Compound	Space group	System	Theory	Result
trigonal La8Ce4Cu6CN2	No. 157	-	ML-PBEsol	elastic shear modulus 19.3 GPa
tetragonal BaTlSeF(100) surface	No. 129	from the bulk band edges	ML-r2SCAN	ionization energy 4.11 eV